Estimated by a model fitted to DFT

Task: estimate the estimated HSE06 result for Ba on the Hf sublattice and the Mg-on-Hf substitution side by side in Hf0.5Zr0.5O2 in hafnia's polar orthorhombic form, with Hf and Zr in alternate (001) planes (remark: shallow levels aren't counted).
Answer: distance of the -2/-4 level below the conduction band 3.35 eV

Task: estimate the ML-predicted HSE06 result for Au on Si's site next to interstitial Cr in 4H-SiC (remark: shallow levels aren't counted).
Answer: energy of the 0/-1 transition below the conduction band bottom 1.38 eV

Q: What does ML-HSE06 give for Mg occupying one Zr site as a nearest neighbour of Y occupying one Zr site in monoclinic ZrO2 (remark: shallow levels aren't counted)?
A: The -1/-3 transition level relative to the CBM (downward) is 3.51 eV.